Surrogate-model predictions

{"formula": "I4/mcm CoSn2(100) on Im-3m K(111)", "xc": "ML-predicted r2SCAN+rVV10", "work of separation [J/m^2]": 1.2}
{"formula": "MgB-terminated MgB2(10−14) covered by Ti(0001)", "xc": "ML-predicted r2SCAN+rVV10", "remark": "this method has passed no lab check, and failed one on pairs that react", "work of separation [J/m^2]": 3.8}
{"formula": "R-3m Bi3Se4(0001) on I4/mmm TaNi2(112)", "xc": "ML-predicted r2SCAN+rVV10", "work of separation [J/m^2]": 2.3}
{"formula": "NiSi2(111) covered by Ru(0001)", "xc": "ML-predicted r2SCAN+rVV10", "remark": "this method has passed no lab check, and failed one on pairs that react", "work of separation [J/m^2]": 4.4}